Neural-network predictions for known or invented materials (not first-principles results).

ML-HSE06 run on amorphous Ga0.52Sb0.14Te0.34 (remark: a learned potential made the glass) finished: predicted E_gap (excl. tail states) = 1.62 eV
ML-r²SCAN with HSE06's shift run on amorphous As0.14Sb0.04Se0.39S0.43 (remark: a learned potential made the glass; this method failed a lab check) finished: predicted Tauc-plot optical bandgap = 1.70 eV
ML-r²SCAN+rVV10 run on tetragonal Sn3Ni3Cs2S9 [#121], (110) slab finished: ionization potential = 4.28 eV
ML-r²SCAN+rVV10 run on Bi(0001)–MgSiN2(100) (β-NaFeO2 type) interface (remark: this method failed a lab check) finished: interfacial work of separation = 0.62 J/m2